Output of a DFT surrogate (not simulated directly):

ML-r2SCAN with spin–orbit coupling run on Na10Si4O13 [P-1, No. 2] finished: conduction band spin-splitting energy = 0.0 meV
ML-r2SCAN+rVV10 run on YCsS2 [R-3m, No. 166] finished: κph,min = 0.580 W/m·K
ML-DFT (r2SCAN) run on MgCoKRbSe3 [P-1, No. 2] finished: maximum magnetic moment on an individual atom = 2.37 μ_B
ML-DFT (r2SCAN) run on W4FeP12 [Im-3, No. 204] finished: reflectance at 550 nm = 45.4 %
ML-DFT (r2SCAN) run on NiCu3In4Ca2 [C2/m, No. 12] finished: absorption cross section per unit volume of a small sphere in water from 700 to 1350 nm = 3.96 μm²/μm³
ML-DFT (r2SCAN) run on V4KN7 [Pnma, No. 62] finished: mh* (∥ c) = 5.5 m0
ML-DFT (r2SCAN) run on Zr2SbN2 [P63/mmc, No. 194], neutral nitrogen vacancy finished: change in net spin moment caused by a single vacancy = 0.000 μ_B
ML-DFT (r2SCAN) run on Pd5LaAs2 [Immm, No. 71] finished: absorptive part of the interband relative permittivity at 1 eV = 28.3